Estimates from a network trained on simulations for real and hypothetical materials (not calculations)

ML-r2SCAN+rVV10 predicts that the monolayer MoSSe (Se side down)/VSe2 interface has a work per unit area to rigidly separate the interface of 0.32 J/m².

ML-r2SCAN+rVV10 gives the monolayer MoSe2/Td-MoTe2 interface a work per unit area to rigidly separate the interface of 0.27 J/m².

ML-r2SCAN+rVV10 gives the monolayer MoSi2N4/Td-MoTe2 interface a work per unit area to rigidly separate the interface of 0.27 J/m².

ML-r2SCAN+rVV10 gives monolayer WSi2N4 on Ti3C2Cl2 a work per unit area to rigidly separate the interface of 0.30 J/m².

ML-r2SCAN+rVV10 gives the monolayer PtSe2/Cd(10-10) interface a work per unit area to rigidly separate the interface of 0.50 J/m².

ML-r2SCAN+rVV10 gives the monolayer SnSe/TiN(100) interface a work per unit area to rigidly separate the interface of 0.79 J/m².

ML-r2SCAN+rVV10 predicts that monolayer Bi2Te3 on In(001) has a work per unit area to rigidly separate the interface of 0.42 J/m².

ML-r2SCAN+rVV10 gives the monolayer PtTe2/AuIn2(111) interface a work per unit area to rigidly separate the interface of 0.62 J/m².